Output of a DFT surrogate for real and hypothetical materials

With ML-r2SCAN meta-GGA, we obtain for a (001)-oriented surface of Ba₃Mg₄Al₆Zn₂As₃ [P4̄m2, no. 115] a work function Φ of 1.80 eV.